Surrogate-model predictions

We ran surrogate r2SCAN+rVV10 on Pm-3m VTc(110) on P4/mmm FePt(101) and found that its work of separation (WoS) is 4.62 J m⁻².

When the Bi(0001)–Ti-terminated Ti$_3$AlC$_2$(0001) interface is calculated with surrogate r2SCAN+rVV10 (remark: this method has passed no lab check, and failed one on pairs that react), the interfacial cleavage energy is 2.17 J m⁻².

When Im-3m Na(110) on I4/mcm Ta2Ni(110) is calculated with surrogate r2SCAN+rVV10, the work of separation (WoS) is 1.49 J m⁻².

We ran surrogate r2SCAN+rVV10 on P-3m1 ZrTe2(0001) on P4/mbm RbAlF4(100) (remark: this method failed a lab check: work of separation) and found that its work of separation (WoS) is 0.2 J m⁻².

We ran surrogate r2SCAN+rVV10 on tetragonal TaRu(110) deposited on cubic MgAg(100) and found that its work of separation (WoS) is 2.87 J m⁻².

When α-W(110) deposited on tetragonal CaHCl(001) is calculated with surrogate r2SCAN+rVV10 (remark: this method failed a lab check: work of separation), the work of separation (WoS) is 0.49 J m⁻².

We ran surrogate r2SCAN+rVV10 on rhombohedral CdCl$_2$(0001) deposited on monoclinic PbTi$_3$O$_7$(101) and found that its work of separation (WoS) is 0.22 J m⁻².

We ran surrogate r2SCAN+rVV10 on cubic Ir(111) deposited on hexagonal Hf$_5$Si$_3$(0001) and found that its work of separation (WoS) is 4.88 J m⁻².

When cubic Laves phase YPt$_2$(100) deposited on orthorhombic Y$_3$TaO$_7$(010) is calculated with surrogate r2SCAN+rVV10 (remark: this method failed a lab check: work of separation), the work of separation (WoS) is 2.79 J m⁻².

When I4/m Nb5Se4(110) on P21/m NbSe3(001) is calculated with surrogate r2SCAN+rVV10, the work of separation (WoS) is 0.7 J m⁻².

When orthorhombic CoB(001) deposited on B1 KI(110) is calculated with surrogate r2SCAN+rVV10 (remark: this method failed a lab check: work of separation), the work of separation (WoS) is 0.71 J m⁻².

We ran surrogate r2SCAN+rVV10 on Pnma TiB(101) on Fm-3m Al(100) and found that its work of separation (WoS) is 3.5 J m⁻².

We ran surrogate r2SCAN+rVV10 on tetragonal Ir$_3$Si(001) deposited on pyrochlore La$_2$Sn$_2$O$_7$(100) (remark: this method failed a lab check: work of separation) and found that its work of separation (WoS) is 2.08 J m⁻².

When orthorhombic Pd$_3$S(001) deposited on hexagonal MoS$_2$(0001) is calculated with surrogate r2SCAN+rVV10 (remark: this method failed a lab check: work of separation), the work of separation (WoS) is 1.06 J m⁻².

We ran surrogate r2SCAN+rVV10 on I213 Hg3S2Cl2(100) on R-3m RbPrSe2(10-14) and found that its work of separation (WoS) is 0.77 J m⁻².

When L12 PaIr$_3$(111) deposited on cubic CsF(100) is calculated with surrogate r2SCAN+rVV10 (remark: this method failed a lab check: work of separation), the work of separation (WoS) is 1.02 J m⁻².